Estimates, from a fitted model

Columns: ML-estimated shear modulus G [gigapascals]; ML-estimated thermal conductivity λ [W/(cm K)]
CaSc2 20 0.27
TiC0.9603N0.0097 200 0.46
BaBr3Li 14 0.0073
Ru2SSb2Zn 59 0.029
Al5Ti3 79 0.31
C6FeIN4O 7.5 0.030
F2Ge0.1Sn0.9 8 0.010
Ca3Mo5 39 0.25
EuPt2V2 44 0.09
HgMo2Se5 25 0.022
C2CaNiO6 (R-3, No. 148) 51 0.050